Estimated by a model fitted to DFT

## Pm-3m ScAl3(110) on P-62m SrP(10-10)
ML-predicted r2SCAN+rVV10 results
remark: this method failed a lab check: work of separation
work of separation: 1.61 J/m²